RhNb₅Ta₆ in Immm; ML-DFT-r2SCAN; rms Fermi velocity 4.86 ×10⁵ m/s
AlIr₄In₅ in P4/mmm; ML-DFT-r2SCAN; rms Fermi velocity 6.90 ×10⁵ m/s